Surrogate-model predictions

We ran surrogate r2SCAN+rVV10 on the TbHg(111) [Pm-3m]/praseodymium oxyselenide (0001) [P-3m1] interface (remark: this method failed a lab check: work of separation) and found that its work of separation is 1.61 J/m².
When the niobium diboride (10-11) [P6/mmm]/beryllium silicon nitride (100) [Pna2_1] interface is calculated with surrogate r2SCAN+rVV10 (remark: this method failed a lab check: work of separation), the work of separation is 2.19 J/m².
We ran surrogate r2SCAN+rVV10 on P-3m1 Co2AlSi2(01-11) on Cmcm ScGe(010) and found that its work of separation is 2.39 J/m².
When platinum(001)/dinickel silicide (100) is calculated with surrogate r2SCAN+rVV10 (remark: this method has passed no lab check, and failed one on pairs that react), the work of separation is 4.13 J/m².
When the pentaniobium trisilicide (110) [I4/mcm]/aluminum(111) [Fm-3m] interface is calculated with surrogate r2SCAN+rVV10, the work of separation is 3.26 J/m².
We ran surrogate r2SCAN+rVV10 on the nickel nitride (0001) [P6_322]/SrZnF4(001) [I4_1/a] interface (remark: this method failed a lab check: work of separation) and found that its work of separation is 0.69 J/m².
We ran surrogate r2SCAN+rVV10 on the Cu3Au(111) [Pm-3m]/titanium(0001) [P6_3/mmc] interface and found that its work of separation is 4.01 J/m².
When the niobium nitride (10-10) [P-6m2]/Pd3Sn(111) [Pm-3m] interface is calculated with surrogate r2SCAN+rVV10, the work of separation is 1.61 J/m².